Q: What does ML-r²SCAN on a learned potential's paths give for Ti vacancy hopping in Ti₂Si in I4/mcm (path: the easiest)?
A: The activation barrier for hopping is 1.43 eV.

Q: What does ML-r²SCAN give for amorphous B₂₄.₈Zn₁₈.₁Al₂.₃O₄₇.₂N₇.₇ (remark: a learned potential made the glass)?
A: The static dielectric constant is 7.8.

Q: What does ML-r²SCAN with HSE06 band edges give for GdB6 on diamond(111) (remark: this method failed a lab check; 4f levels left out)?
A: The n-type SBH is 4.40 eV.

Q: What does ML-r²SCAN+rVV10 give for CuPd(110) on Si-terminated Mo₃Si(110) (remark: this method failed a lab check)?
A: The separation work is 3.62 J/m².

Task: estimate the ML model of a learned potential result for amorphous Y₃₁Ga₇.₁Ti₁.₆O₆₀.₃.
Answer: mass density 4.83 g/cc

Task: estimate the ML-r²SCAN result for amorphous Si49La46Y5 oxynitride with 9% N (remark: a learned potential made the glass).
Answer: estimated E_g (with band tails) 3.87 eV

Q: What does ML-r²SCAN+rVV10 with HSE06 band edges give for I4/mmm Ba₂ZnN₂(001) on Fm-3m CdF₂(110)?
A: The VBO (Ba₂ZnN₂ − CdF₂) is 4.78 eV.

Q: What does ML-r²SCAN+rVV10 with HSE06 band edges give for Fm-3m Ba2MgWO6(111) on I-42d CuInSe2(110)?
A: The VBO (Ba₂MgWO₆ − CuInSe₂) is -1.76 eV.